# Approximate values from a learned model for real and hypothetical materials

With ML-r²SCAN, we obtain for lithium in copper at 900 K a free energy of grain boundary segregation of -0.23 eV.